# Machine-learning estimates for known or invented materials (not first-principles results)

Task: estimate the ML-DFT (r2SCAN) result for Ta12Mn10Co2Ge2W (Immm).
Answer: plasma frequency 2.3 eV

Task: estimate the ML-r2SCAN+rVV10 result for the (110) facet of As8C9 (P2/c).
Answer: ionisation energy 5.2 eV

Task: estimate the ML-DFT (r2SCAN) result for Ge0.68Si0.24Sn0.08OxNy glass (N/(N+O) = 0.15) (remark: a learned potential made the glass).
Answer: static k value 7.0

Q: What does ML-r2SCAN with HSE06 band edges give for a NbSn2 contact to 6H-SiC(000-1) (remark: this method failed a lab check)?
A: The Schottky barrier Φn is 1.8 eV.

Q: What does ML-r2SCAN+rVV10 give for a rhodium(001) coating on dimolybdenum nitride (100) (remark: this method failed a lab check)?
A: The work of separation W_sep is 4.5 J m⁻².

Q: What does ML-DFT (r2SCAN) give for the (100) facet of In2Sb3Re3O12 (Pmm2)?
A: The work function φ is 4.5 eV.

Q: What does ML-DFT (r2SCAN) give for a neutral vacancy on the Si sublattice (VSi) in distrontium silicide (Sr2Si) (Pnma) (Si-rich growth conditions)?
A: The ΔEf is 2.3 eV.

Q: What does ML-DFT (r2SCAN) give for Bi0.73Sr0.27O1.365 glass (remark: a learned potential made the glass)?
A: The static k value is 19.

Q: What does ML-r2SCAN+rVV10 with HSE06 band edges give for palladium disulfide monolayer/Nb2CS2 (remark: this method failed a lab check)?
A: The Schottky barrier Φn is 1.5 eV.

Q: What does ML-DFT (r2SCAN) give for CoSn5 (P63/m)?
A: The enthalpy of formation is 0.1 eV atom⁻¹.

Q: What does ML-r2SCAN with HSE06 band edges give for Br on O's site in BiSbB6O12 (P2) (in the growth that favours it most) (remark: further charges may be stable)?
A: The formation energy for EF in the middle of the band gap is 2.2 eV.

Q: What does ML-DFT (r2SCAN) give for Sc3Al2B3O12 (Ia-3d)?
A: The enthalpy of formation is -3.3 eV atom⁻¹.

Task: estimate the ML-r2SCAN+rVV10 result for Ba3Al4Bi4 (I4/mmm).
Answer: compression modulus 36 GPa

Task: estimate the ML-r2SCAN+rVV10 result for the (10-1) facet of Al9Zn5Cd5InTe24Se (P21/c).
Answer: specific surface energy 0.4 J m⁻²

Q: What does ML-r2SCAN with hybrid band edges give for amorphous Sr0.6Ba0.4O1 on GaN (remark: a learned potential made the glass; this method failed a lab check)?
A: The conduction band discontinuity (Sr0.6Ba0.4O1 relative to GaN) is 0.8 eV.

Task: estimate the ML-DFT (r2SCAN) result for thorium(IV) nitride (Th3N4) (P21/m).
Answer: compression modulus 139 GPa